* tetragonal IrO2 (101) contact on cubic Sc2O3 (110): ML-r²SCAN+rVV10 with HSE06 band edges (remark: this method failed a lab check) electron Schottky barrier 3.04 eV